Estimates from a network trained on simulations for known or invented materials (not calculations)

Task: estimate the ML-r²SCAN with HSE06 band edges result for a Pb monovacancy in O22 Pb7 Sn8 (space group P4mm, tetragonal) (in the growth that favours it most) (remark: further charges may be stable).
Answer: formation energy with Fermi level in mid gap 1.56 eV

Task: estimate the ML-r²SCAN with HSE06 band edges result for Al on Cd's site in Cd4Al6WO16 (space group I-43m) (in the growth that favours it most) (remark: further charges may be stable).
Answer: formation energy with Fermi level in mid gap 0.19 eV

Task: estimate the ML model of the study of a defect (r²SCAN+rVV10, against HSE06's band edges, with one trapped carrier's self-interaction removed) result for Si substituting for Al in Al1 Cd1 Ga1 Se4 (space group I4̄, tetragonal) (remark: further charges may be stable).
Answer: defect's formation energy in mid-gap, under the growth that favours it 0.19 eV

Task: estimate the ML-r²SCAN with HSE06 band edges result for Nd substituting for Ba in Al1 Ba3 F9 (space group Pnma, orthorhombic) (in the growth that favours it most) (remark: further charges may be stable).
Answer: formation energy with Fermi level in mid gap -1.71 eV

Q: What does an ML model of the study of a defect (r²SCAN+rVV10, against HSE06's band edges) give for Sm substituting for Zn in S1 Te2 Zn3 (space group P3m1, trigonal) (remark: further charges may be stable)?
A: The defect's formation energy in mid-gap, under the growth that favours it is 1.39 eV.

Task: estimate the ML model of the study of a defect (r²SCAN, against HSE06's band edges) result for interstitial H in O8 Ti1 Zr3 (space group I4̄2m, tetragonal) (remark: further charges may be stable).
Answer: defect's formation energy in mid-gap, under the growth that favours it 0.72 eV

Q: What does ML-r²SCAN with HSE06 band edges give for a Ca-on-Ga antisite defect in Ca6 Ga1 P5 (space group P6₃/mcm, hexagonal) (in the growth that favours it most) (remark: further charges may be stable)?
A: The formation energy with Fermi level in mid gap is 2.03 eV.

Q: What does ML-r²SCAN with HSE06 band edges give for interstitial H in CaCN2 (space group R-3m) (in the growth that favours it most) (remark: further charges may be stable)?
A: The formation energy with Fermi level in mid gap is 2.17 eV.